Q: What does ML-r2SCAN give for ScCs₂S₆ in P-31m?
A: The valence-band hole effective mass is 2.58 m₀.

Task: estimate the ML-r2SCAN+rVV10 result for Mo₂HgTe₄ in R-3m.
Answer: valence-band hole effective mass 1.16 m₀

Q: What does ML-r2SCAN+rVV10 give for C₄H₆ClN₃O₆ in P-1?
A: The valence-band hole effective mass is 12.1 m₀.

Task: estimate the ML-r2SCAN+rVV10 result for N₄H₈Pt₄Si in P-42₁c.
Answer: valence-band hole effective mass 0.67 m₀

Task: estimate the ML-r2SCAN+rVV10 result for SnHfBr₆ in P-31c.
Answer: valence-band hole effective mass 2.23 m₀

Task: estimate the ML-r2SCAN+rVV10 result for ordered Cs₀.₂Na₀.₈Br in C2/m.
Answer: valence-band hole effective mass 2.69 m₀

Q: What does ML-r2SCAN+rVV10 give for Ag₄Pu₃Fr₃SbS₁₁ in Pnma?
A: The valence-band hole effective mass is 2.41 m₀.

Task: estimate the ML-r2SCAN result for HgAgMg₂LiSe₄ in C2.
Answer: valence-band hole effective mass 1.11 m₀

Task: estimate the ML-r2SCAN+rVV10 result for InS5 in I4/m.
Answer: valence-band hole effective mass 1.86 m₀

Q: What does ML-r2SCAN+rVV10 give for C₁₀H₈N₄S in P3₂21?
A: The valence-band hole effective mass is 7.7 m₀.

Q: What does ML-r2SCAN give for TcSr₄N₅ in I4?
A: The valence-band hole effective mass is 6.6 m₀.

Q: What does ML-r2SCAN+rVV10 give for NbK₆As₃O in P2₁3?
A: The valence-band hole effective mass is 9.0 m₀.

Q: What does ML-r2SCAN+U give for BaSrCoPdO4 in P-1?
A: The valence-band hole effective mass is 5.1 m₀.

Q: What does ML-r2SCAN give for Sn₂C₂O₄ in Pa-3?
A: The valence-band hole effective mass is 2.33 m₀.

Q: What does ML-r2SCAN give for BeGa9Cu7Ag14Te4Se28 in P-1?
A: The valence-band hole effective mass is 1.60 m₀.

Q: What does ML-r2SCAN give for C₅H₆AgN₃O₂ in Fdd2?
A: The valence-band hole effective mass is 5.5 m₀.

Q: What does ML-r2SCAN+U give for KMn(CO3)F in P-6c2?
A: The valence-band hole effective mass is 9.4 m₀.

Q: What does ML-r2SCAN give for NiCuTb₂B₁₀O₂₀ in P-4?
A: The valence-band hole effective mass is 19.0 m₀.

Task: estimate the ML-r2SCAN+rVV10 result for CdBaK₂SbAs in P2₁.
Answer: valence-band hole effective mass 0.75 m₀

Q: What does ML-r2SCAN give for MoCr₃Ag₃S₈ in Cm?
A: The valence-band hole effective mass is 1.66 m₀.

Task: estimate the ML-r2SCAN result for In₂ScK₃O₆ in C2/m.
Answer: valence-band hole effective mass 3.6 m₀

Q: What does ML-r2SCAN give for CdSrK₂F₆ in P2₁/c?
A: The valence-band hole effective mass is 4.4 m₀.

Q: What does ML-r2SCAN give for Sr2ScPaO6 in P21/c?
A: The valence-band hole effective mass is 2.35 m₀.

Q: What does ML-r2SCAN give for MoCaN₂ in P6₃/mmc?
A: The valence-band hole effective mass is 0.35 m₀.

Q: What does ML-r2SCAN+rVV10 give for ordered Ca₀.₈Sr₀.₂Br₂ in I4/m?
A: The valence-band hole effective mass is 1.67 m₀.

Q: What does ML-r2SCAN+rVV10 give for C₂₄H₃₂N₆O₂S₄ in Cm?
A: The valence-band hole effective mass is 9.5 m₀.

Task: estimate the ML-r2SCAN+rVV10 result for In₂Na₃Te₄Se₂ in P222₁.
Answer: valence-band hole effective mass 1.49 m₀

Q: What does ML-r2SCAN+rVV10 give for Mg3Ga2Cu6Si3Te12S2 in C222?
A: The valence-band hole effective mass is 0.62 m₀.

Q: What does ML-r2SCAN+rVV10 give for ordered Ba₀.₅Ca₁.₅AlBiS₅ in P2₁/c?
A: The valence-band hole effective mass is 1.60 m₀.

Q: What does ML-r2SCAN+rVV10 give for Ho2Tl3In2GeBiSe11 in C2/c?
A: The valence-band hole effective mass is 0.88 m₀.

Q: What does ML-r2SCAN+U give for TiInZnF₆ in C2/c?
A: The valence-band hole effective mass is 18.4 m₀.

Task: estimate the ML-r2SCAN result for MnNa₆H₈ in Fm-3m.
Answer: valence-band hole effective mass 11.2 m₀